Task: estimate the ML-r2SCAN+rVV10 result for CaBi2F12 (space group C2).
Answer: predicted direct-gap volume deformation potential aV 1.28 eV

Q: What does ML-r2SCAN+rVV10 give for Rb3AlTe3 (space group C2/m)?
A: The predicted direct-gap volume deformation potential aV is -1.10 eV.

Task: estimate the ML-DFT-r2SCAN result for AgTiF4 (space group P1).
Answer: predicted direct-gap volume deformation potential aV 0.46 eV

Task: estimate the ML-r2SCAN+rVV10 result for CdAl3Sb5 (space group P-4).
Answer: predicted direct-gap volume deformation potential aV -2.12 eV

Q: What does ML-DFT-r2SCAN give for LiSr2InGe2 (space group Pnma)?
A: The predicted direct-gap volume deformation potential aV is 0.48 eV.

Task: estimate the ML-r2SCAN+rVV10 result for C10H10O2N2 (space group P-1).
Answer: predicted direct-gap volume deformation potential aV 1.48 eV

Q: What does ML-DFT-r2SCAN give for LiTmSiO4 (space group Pnma) (remark: 4f levels left out)?
A: The predicted direct-gap volume deformation potential aV is -4.99 eV.

Task: estimate the ML-r2SCAN+rVV10 result for Cs2K2HgAs2 (space group R-3m).
Answer: predicted direct-gap volume deformation potential aV -1.93 eV